ZrCd4Al8 (space group I4/mmm, No. 139) by ML-r²SCAN => ε_2^inter(0.75 eV) 90
Y10Sn3Al3 (space group P-62m, No. 189) by ML-r²SCAN => ε_2^inter(0.75 eV) 32.0
Y5Be6 (space group Cmmm, No. 65) by ML-r²SCAN => ε_2^inter(0.75 eV) 42.7
Ti5Tc (space group Cmcm, No. 63) by ML-r²SCAN => ε_2^inter(0.75 eV) 52
LaRh3Si7 (space group R-3c, No. 167) by ML-r²SCAN => ε_2^inter(0.75 eV) 14.5
Fe8Cu2Au (space group C2/m, No. 12) by ML-r²SCAN => ε_2^inter(0.75 eV) 42.6
Zr8SiBi4Sb3 (space group R-3m) by ML-r²SCAN => ε_2^inter(0.75 eV) 29.2
Y5Ga6Si4W9C6 (space group P3m1) by ML-r²SCAN => ε_2^inter(0.75 eV) 31.1
Sr2HfZn2Si2Ni2 (space group P3m1, No. 156) by ML-r²SCAN => ε_2^inter(0.75 eV) 23.5
Zr2MgGa3 (space group Cm) by ML-r²SCAN => ε_2^inter(0.75 eV) 34.7
Nb3Co3Ir3S10 (space group P3m1, No. 156) by ML-r²SCAN => ε_2^inter(0.75 eV) 13.8
Ge2AuSn (space group P4/mmm, No. 123) by ML-r²SCAN => ε_2^inter(0.75 eV) 78
Pd12PtB5 (space group Immm, No. 71) by ML-r²SCAN => ε_2^inter(0.75 eV) 58
Au6Cu5In (space group P2/m, No. 10) by ML-r²SCAN => ε_2^inter(0.75 eV) 25.1
ZrTi2Nb (space group Fm-3m, No. 225) by ML-r²SCAN => ε_2^inter(0.75 eV) 49.3
Y2ZnAl3 (space group R-3m, No. 166) by ML-r²SCAN => ε_2^inter(0.75 eV) 33.9
TiCo9Ga2 (space group P4/mmm, No. 123) by ML-r²SCAN => ε_2^inter(0.75 eV) 58
Ni7ZnSi2 (space group I4/mmm, No. 139) by ML-r²SCAN => ε_2^inter(0.75 eV) 65
Zr3InC2 (space group P63/mmc, No. 194) by ML-r²SCAN => ε_2^inter(0.75 eV) 26.3
Zn8Ni2TePd11 (space group P4/mmm) by ML-r²SCAN => ε_2^inter(0.75 eV) 56
ordered SrIn0.5Al3.5 (space group P-4m2, No. 115) by ML-r²SCAN => ε_2^inter(0.75 eV) 22.6
CaRhZnIn (space group F-43m, No. 216) by ML-r²SCAN => ε_2^inter(0.75 eV) 33.7
MoPt2Ge2Si (space group Pmc21, No. 26) by ML-r²SCAN => ε_2^inter(0.75 eV) 12.7
PtAuZnIn (space group Pmmm) by ML-r²SCAN => ε_2^inter(0.75 eV) 30.7